{"formula": "Zn₉Se₈Cl₂", "sg": "No. 6", "case": "(111) face, from the bulk band edges", "xc": "ML-r2SCAN+rVV10", "VBM depth below vacuum [eV]": 6.08}
{"formula": "V₂AlC(0001)/P₂O₅(100)", "xc": "ML-r2SCAN+rVV10 with HSE06 band edges", "remark": "this method failed a lab check", "n-type barrier height [eV]": 1.47}
{"formula": "Ga₂V₄O₁₃", "sg": "No. 12", "xc": "ML-r²SCAN", "shear modulus μ [GPa]": 62}
{"formula": "CuBS₂(110) covered by trigonal La₂O₃(0001)", "xc": "ML-r2SCAN+rVV10", "remark": "this method failed a lab check", "W_sep [J m⁻²]": 0.75}
{"formula": "Bi2TeSe2", "sg": "Immm", "case": "I on Te's site", "xc": "ML-r2SCAN+rVV10 with HSE06 band edges", "remark": "further charges may be stable", "(1+/0) level relative to the valence band maximum [eV]": 0.81}
{"formula": "CoPd4Ru3", "sg": "P4/mmm", "xc": "ML-r²SCAN", "bare plasma frequency ωpl [eV]": 5.08}
{"formula": "crystalline Al3HfC4 on amorphous HfO2 with 2 O/nm² between them", "xc": "ML-r²SCAN", "remark": "a learned potential made the glass; this method failed a lab check", "effective work function [eV]": 3.55}
{"formula": "Sc₂RuGe₂", "sg": "No. 127", "xc": "ML-r²SCAN", "estimated Eg [eV]": 0.00}